These calculated values have been blurred a little, so none is exact

approximate HSE06 hybrid DFT predicts that the F-Si pair (F_{i}–Si_{C}) in 4H-SiC has a binding energy of the complex ((Si_{C}-F_{i}) (q = +1) from Si_{C} (q = 0) + F_{i} (q = +1), positive if bound) of 1.41 eV.
approximate HSE06 hybrid DFT gives P on Si's site next to interstitial H in ZrSiO4 (I41/amd) a binding energy of the complex ((P_{Si}-H_{i}) (q = 0) from P_{Si} (q = +1) + H_{i} (q = -1), positive if bound) of 0.13 eV.
approximate HSE06 hybrid DFT gives the H-Mg pair (H_{i}–Mg_{Si}) in quartz (SiO2) (P3221) a (0/-1) thermodynamic transition level above the valence band edge of 1.66 eV.
approximate HSE06 hybrid DFT predicts that C on N's site next to Ca on Al's site in wurtzite AlN (P63mc) has a binding energy of the complex ((C_{N}-Ca_{Al}) (q = -2) from C_{N} (q = -1) + Ca_{Al} (q = -1), positive if bound) of -1.07 eV.
approximate r2SCAN meta-GGA predicts that Zr interstitial migration in SnO2 (P42/mnm) (rutile, charge state +4) has an energy barrier for migration along [0 0 1] of 1.23 eV.
approximate HSE06 hybrid DFT gives the C-B pair (CSi–BSi) in β-Si3N4 a binding energy of the complex ((B_{Si}-C_{Si}) (q = -1) from B_{Si} (q = -1) + C_{Si} (q = 0), positive if bound) of 0 eV.
approximate HSE06 hybrid DFT predicts that the Mg-C pair (MgAl–CAl) in alpha-Al2O3 has a binding energy of the complex (neutral pair from neutral constituents, positive if bound) of 4.86 eV.
approximate HSE06 hybrid DFT predicts that Zr on Hf's site next to interstitial O in HfO2 (Pca21) has a (0/-2) thermodynamic transition level above the valence band edge of 2.27 eV.
approximate HSE06 hybrid DFT gives the C-C pair (CO–CO) in ordered Hf0.5Zr0.5O2 (Pc) (an ordered alloy) (remark: a level of C_O–C_O may be missing) a (-2/-4) thermodynamic transition level above the valence band edge of 4.91 eV.
approximate HSE06 hybrid DFT predicts that the Y-Y pair (YZr–YZr) in monoclinic ZrO2 has a (0/-2) thermodynamic transition level above the valence band edge of 1.08 eV.
approximate HSE06 hybrid DFT gives N on O's site next to a vacancy of In in InGaZnO4 (P2/m) (an ordered alloy) a (+1/0) thermodynamic transition level above the valence band edge of 2.27 eV.
approximate HSE06 hybrid DFT predicts that O on F's site next to interstitial F in CaF2 (Fm-3m) has a (0/-1) thermodynamic transition level above the valence band edge of 4.14 eV.
approximate HSE06 hybrid DFT gives the Zn-N pair (ZnGa–NO) in monoclinic Ga2O3 (remark: the host may rearrange around N_O–Zn_Ga(+4)) a (+4/+3) thermodynamic transition level above the valence band edge of 1.11 eV.
approximate HSE06 hybrid DFT predicts that the Te-Be pair (TeSb–BeGa) in zinc-blende GaSb (F-43m) has a binding energy of the complex (Fermi level in the middle of the gap, positive if bound) of 0.09 eV.
approximate HSE06 hybrid DFT gives C on O's site next to F on O's site in bixbyite In2O3 (Ia-3) (remark: C_O–F_O(+7) may not be converged; C_O(+6) may not be converged) a binding energy of the complex (Fermi level at the host's own trapped hole's level, positive if bound) of -1.94 eV.
approximate HSE06 hybrid DFT predicts that the vacancy-Zn pair (VIn–ZnIn) in ZB InP (remark: Zn_In–v_In(0) can rearrange into a lower defect; the host may rearrange around Zn_In–v_In(0); Zn_In–v_In can rearrange into a lower defect; v_In(0) can rearrange into a lower defect; the host may rearrange around v_In(0); v_In can rearrange into a lower defect) has a binding energy of the complex (Fermi level at the valence band maximum, positive if bound) of 1.77 eV.